| crystal | space group | theory | result |
|---|---|---|---|
| HfAgZn | P$\bar{6}$m2, No. 187 | ML-r2SCAN meta-GGA | plasma frequency 5.20 eV |
| Cr$_2$NiAg$_8$Pd$_{11}$Rh | R$\bar{3}$m, No. 166 | ML-r2SCAN meta-GGA | plasma frequency 3.70 eV |
| K$_6$Pu$_3$U$_3$In$_{15}$Se$_{26}$ | C2, No. 5 | ML-r2SCAN+rVV10 | plasma frequency 0.34 eV |
| Ir2CuB | Cmcm | ML-r2SCAN meta-GGA | plasma frequency 5.04 eV |
| BaSrZn2In2 | P-3m1 | ML-r2SCAN meta-GGA | plasma frequency 3.31 eV |
| Eu$_4$GeAs$_3$ | Pm$\bar{3}$m, No. 221 | ML-r2SCAN meta-GGA | plasma energy in r2SCAN 2.44 eV |
| Ti$_4$InSn$_2$ | R$\bar{3}$m, No. 166 | ML-r2SCAN meta-GGA | plasma frequency 2.03 eV |
| SrLa$_8$Ir$_4$ | I4/m, No. 87 | ML-r2SCAN meta-GGA | plasma frequency 2.08 eV |
| Cd8Bi3SbN4 | P-6m2 | ML-r2SCAN+rVV10 | plasma frequency 2.65 eV |
| La$_8$RhPd$_2$ | C2/m, No. 12 | ML-r2SCAN meta-GGA | plasma frequency 2.26 eV |
| GdRhTe | P63mc | ML-r2SCAN meta-GGA | plasma frequency 1.45 eV |
| Hf$_2$Ti$_6$Ge | P$\bar{3}$m1, No. 164 | ML-r2SCAN meta-GGA | plasma frequency 2.02 eV |
| AuMg(O2)2 | Cmcm | ML-r2SCAN+U | plasma frequency 1.68 eV |
| TbPdGe | Pnma | ML-r2SCAN meta-GGA | plasma frequency 3.64 eV |
| Sr$_2$FeReSe$_6$ | I4/m, No. 87 | ML-r2SCAN meta-GGA | plasma frequency 1.57 eV |
| Zr$_2$MnAg | P4/mmm, No. 123 | ML-r2SCAN meta-GGA | plasma frequency 4.25 eV |
| LaGa$_2$Al$_6$ | P4/mmm, No. 123 | ML-r2SCAN meta-GGA | plasma frequency 6.19 eV |
| Ba$_2$Ag$_3$InGe$_4$ | P$\bar{4}$m2, No. 115 | ML-r2SCAN meta-GGA | plasma frequency 3.93 eV |
| Sr$_2$NiAgAs$_4$ | Amm2, No. 38 | ML-r2SCAN+rVV10 | plasma frequency 4.25 eV |
| Ga$_6$Cu$_2$Se$_2$S | Cmcm, No. 63 | ML-r2SCAN+rVV10 | plasma frequency 2.67 eV |
| CoNiPd | Imm2, No. 44 | ML-r2SCAN meta-GGA | plasma frequency 6.29 eV |
| Sr2RhIr2 | I4/mmm | ML-r2SCAN meta-GGA | plasma frequency 3.95 eV |
| Ba$_4$Ni$_{13}$CN$_3$ | P1, No. 1 | ML-r2SCAN meta-GGA | plasma frequency 1.41 eV |
| Ta$_4$AlSi | P4/mcc, No. 124 | ML-r2SCAN meta-GGA | plasma frequency 3.25 eV |